Estimates, from a fitted model

Columns: ML-estimated volume per atom [Å³]; ML-estimated melting temperature T_m [K]; ML-estimated Debye temperature Θ_D [K]; ML-estimated bulk modulus B [GPa]
KSrBe<sub>2</sub>Fe<sub>2</sub>O<sub>6</sub>F: 12.3, 1508, 470, 93
Fe4P2O11: 10.9, 1468, 556, 156
KAs2F7: 16.4, 430, 204, 13.8
MoAsCl9O: 26, 332, 156, 9.3
Rb<sub>1.84</sub>K<sub>0.16</sub>PdBr<sub>6</sub>: 31, 695, 131, 14.9
La2O6SrZr: 15.3, 2650, 421, 124
H<sub>2</sub>C<sub>6</sub>Au<sub>2</sub>ClF: 14.6, 586, 170, 15.6
Na<sub>2</sub>TeN: 22, 812, 237, 27.2
Na<sub>3</sub>SbH<sub>14</sub>O<sub>11</sub>: 9.1, 619, 398, 28.3
RbVMoBrO<sub>5</sub>: 18.7, 1090, 233, 24.0
monoclinic Gd<sub>6</sub>SiS<sub>5</sub> (C2/m, monoclinic): 23, 2320, 282, 85
Li<sub>12</sub>GdFe<sub>4</sub>: 17.9, 694, 293, 28.5
CsZnCu<sub>3</sub>F<sub>9</sub>: 13.9, 1059, 291, 44.5
CaCo<sub>4</sub>Si<sub>3</sub>: 13.4, 1658, 527, 156
Mn<sub>0.8</sub>Fe<sub>0.2</sub>: 12.3, 1395, 423, 124
W<sub>4</sub>F<sub>8</sub>Se<sub>9</sub>: 22, 710, 171, 22.1
Mg2FeWO6: 10.6, 1723, 493, 157
Eu<sub>2.55</sub>Sr<sub>0.45</sub>In<sub>2</sub>As<sub>4</sub>: 27, 1476, 219, 50
KRbS: 34, 1046, 201, 20.4
SrVAg3CO7: 13.7, 1059, 253, 64
DyHg<sub>4</sub>As<sub>2</sub>Cl<sub>5</sub>: 26, 700, 152, 31.9
RbNdS4: 26, 1259, 250, 40.9
ZnCu<sub>2</sub>SiO<sub>4</sub>: 11.4, 1375, 370, 112
monoclinic Li<sub>2</sub>ScMnSi<sub>6</sub>N<sub>6</sub>O<sub>2</sub> (P2<sub>1</sub>/c, monoclinic): 11.7, 1618, 694, 124
C<sub>5</sub>H<sub>3</sub>Cl<sub>2</sub>OSb: 15.2, 490, 194, 10.0
CeSnPd<sub>2</sub>: 21, 1552, 197, 96
Ge<sub>2</sub>In: 22, 569, 204, 59
Sr<sub>3</sub>Ag<sub>6</sub>Pd<sub>4</sub>Au<sub>7</sub>: 19.6, 1295, 213, 99
Re9SiNi5Ge21B2: 14.6, 1377, 349, 178
Hg<sub>3</sub>B<sub>10</sub>Cl<sub>5</sub>: 16.3, 914, 255, 37.5
NiAs4H18C2F2O15: 10.0, 529, 327, 25.4
SrZnCO<sub>3</sub>F<sub>2</sub>: 11.7, 1149, 384, 70